Machine-learning estimates, not calculations

ML-r2SCAN+rVV10 predicts that Au(001) on La2O3(0001) (A-type sesquioxide structure) (remark: this method failed a lab check: a work of adhesion's change between two substrates) has a work of separation W_sep of 0.9 J/m2.
ML-r2SCAN+rVV10 gives Fm-3m ThN(100) on P63/mmc ZrNi3(0001) a work of separation W_sep of 2.6 J/m2.
ML-r2SCAN+rVV10 gives a loellingite FeAs2(010)/rhombohedral CdCN2(01-12) junction a work of separation W_sep of 0.7 J/m2.
ML-r2SCAN+rVV10 predicts that Pt3Sn(111) on HfO2(110) (polar orthorhombic hafnia structure) (remark: this method failed a lab check: a work of adhesion's change between two substrates) has a work of separation W_sep of 1.5 J/m2.
ML-r2SCAN+rVV10 gives an antifluorite Rh2P(110)/cubic ScPt3(111) junction a work of separation W_sep of 3.3 J/m2.
ML-r2SCAN+rVV10 predicts that Pnma SrRuO3(100) on I-42d CuInSe2(110) (remark: this method failed a lab check: work of separation) has a work of separation W_sep of 1.4 J/m2.
ML-r2SCAN+rVV10 predicts that a Cu(001) coating on TiB(210) (remark: this method has passed no lab check, and failed one on pairs that react) has a work of separation W_sep of 3.7 J/m2.
ML-r2SCAN+rVV10 gives a rhombohedral RbSmO2(10-14)/M'-type GdTaO4(010) junction a work of separation W_sep of 1 J/m2.
ML-r2SCAN+rVV10 predicts that a hexagonal NbN(10-10)/rhombohedral NaYS2(0001) junction (remark: this method failed a lab check: work of separation) has a work of separation W_sep of 0.4 J/m2.
ML-r2SCAN+rVV10 gives a Ca(111) coating on HfSi2(111) (remark: this method has passed no lab check, and failed one on pairs that react) a work of separation W_sep of 2.3 J/m2.
ML-r2SCAN+rVV10 gives a tetragonal BaS3(100)/trigonal ThCu2P2(0001) junction a work of separation W_sep of 0.8 J/m2.
ML-r2SCAN+rVV10 gives a body-centered cubic W(100)/CrB-type TaB(111) junction a work of separation W_sep of 5.7 J/m2.
ML-r2SCAN+rVV10 gives Fm-3m KH(100) on Pm-3m SrZrO3(100) a work of separation W_sep of 1.6 J/m2.
ML-r2SCAN+rVV10 predicts that a tetragonal CuAu(001)/tetragonal Ta2Si(112) junction has a work of separation W_sep of 4.1 J/m2.
ML-r2SCAN+rVV10 predicts that P42/mnm MgF2(100) on Fd-3m Si(110) has a work of separation W_sep of 0.6 J/m2.
ML-r2SCAN+rVV10 predicts that a Ga(010) coating on VN(001) (remark: this method has passed no lab check, and failed one on pairs that react) has a work of separation W_sep of 1.3 J/m2.
ML-r2SCAN+rVV10 gives I41/amd Zr9S2(001) on Ia-3 AgSbF6(100) (remark: this method failed a lab check: work of separation) a work of separation W_sep of 4.4 J/m2.
ML-r2SCAN+rVV10 gives a trigonal BaSb2O6(10-11)/rhombohedral InF3(10-14) junction a work of separation W_sep of 1.4 J/m2.
ML-r2SCAN+rVV10 predicts that a cubic BaSnO3(100)/tetragonal Cu2ZnSiTe4(001) junction has a work of separation W_sep of 1 J/m2.
ML-r2SCAN+rVV10 gives Fd-3m ScNi2(100) on Im-3m Li(100) a work of separation W_sep of 2.2 J/m2.
ML-r2SCAN+rVV10 gives a B2 NdZn(111)/rhombohedral KLaO2(10-14) junction (remark: this method failed a lab check: work of separation) a work of separation W_sep of 1 J/m2.
ML-r2SCAN+rVV10 gives a CaCu5-type ThIr5(0001)/monoclinic HfSe3(001) junction (remark: this method failed a lab check: work of separation) a work of separation W_sep of 2.1 J/m2.
ML-r2SCAN+rVV10 gives a hexagonal Zr5Si3(0001)/orthorhombic Pd3Te2(110) junction a work of separation W_sep of 3.8 J/m2.
ML-r2SCAN+rVV10 gives a hexagonal FeSn(20-21)/hexagonal Pm(0001) junction a work of separation W_sep of 2.5 J/m2.